Rough figures, taken from calculations and perturbed at random

Formula & Symmetry & Case & Theory & Remark & Result \\
\hline
monoclinic zirconia & P2$_{1}$/c, no. 14 & complex of a N dopant on an O site and a Ti dopant on a Zr site & approximate HSE06 & - & association energy (energy cost of separating the pair) for N$_{O}^{-1}$ + Ti$_{Zr}^{-1}$ → (N$_{O}$-Ti$_{Zr}$)$^{-2}$ 0.1 eV \\
c-silicon & - & complex of a substitutional Bi impurity and a substitutional Sb impurity & approximate HSE06 & - & association energy (energy cost of separating the pair) for Bi$_{Si}^{0}$ + Sb$_{Si}^{+1}$ + e⁻ → (Bi$_{Si}$-Sb$_{Si}$)$^{0}$ 0.22 eV \\
2H-aluminum nitride & - & complex of a Be dopant on an Al site and a Li dopant on an Al site & approximate HSE06 & - & association energy (energy cost of separating the pair) for Be$_{Al}^{0}$ + Li$_{Al}^{0}$ → (Be$_{Al}$-Li$_{Al}$)$^{0}$ 0.12 eV \\
α-alumina & R$\bar{3}$c, no. 167 & complex of a C dopant on an Al site and a Zn dopant on an Al site & approximate HSE06 & - & association energy (energy cost of separating the pair) for C$_{Al}^{+1}$ + Zn$_{Al}^{0}$ → (C$_{Al}$-Zn$_{Al}$)$^{+1}$ 0.51 eV \\
wurtzite GaN & P63mc & Al on Ga's site next to O on N's site & approximate HSE06 & - & association energy (energy cost of separating the pair) for Al$_{Ga}^{0}$ + O$_{N}^{+1}$ → (Al$_{Ga}$-O$_{N}$)$^{+1}$ 0.4 eV \\
β-Ga2O3 & C2/m & N on O's site next to Si on Ga's site & approximate HSE06 & the host may rearrange around N_O–Si_Ga(+6); N_O–Si_Ga(+6) may not be converged & association energy (energy cost of separating the pair) for N$_{O}^{+4}$ + Si$_{Ga}^{+1}$ + h⁺ → (N$_{O}$-Si$_{Ga}$)$^{+6}$ -1.66 eV \\
o-hafnium oxide & Pca2$_{1}$, no. 29 & complex of a N dopant on an O site and a Ta dopant on a Hf site & approximate HSE06 & some electrons of N_O–Ta_Hf(-3) may be the host's own & association energy (energy cost of separating the pair) for N$_{O}^{-1}$ + Ta$_{Hf}^{-2}$ → (N$_{O}$-Ta$_{Hf}$)$^{-3}$ -0.13 eV \\
4H-silicon carbide & P6$_{3}$mc, no. 186 & complex of a P dopant on a Si site and a S dopant on a C site & approximate HSE06 & - & association energy (energy cost of separating the pair) for neutral defects 1.14 eV \\
rock-salt magnesium oxide & - & complex of a Ga dopant on a Mg site and interstitial H & approximate HSE06 & - & association energy (energy cost of separating the pair) for Ga$_{Mg}^{+1}$ + H$_{i}^{+1}$ → (Ga$_{Mg}$-H$_{i}$)$^{+2}$ -0.09 eV \\
orthorhombic disilicon dinitride oxide & Cmc2$_{1}$, no. 36 & complex of a F dopant on an O site and a vacant Si site & approximate HSE06 & the host may rearrange around v_Si(-2); v_Si can rearrange into a lower defect & association energy (energy cost of separating the pair) for F$_{O}^{+1}$ + Va$_{Si}^{-2}$ → (F$_{O}$-Va$_{Si}$)$^{-1}$ 3.54 eV \\
zinc-blende indium phosphide & - & complex of a Mg dopant on an In site and a Se dopant on a P site & approximate HSE06 & - & association energy (energy cost of separating the pair) for n-type limit, E$_{F}$ = E$_{c}$ 0.23 eV \\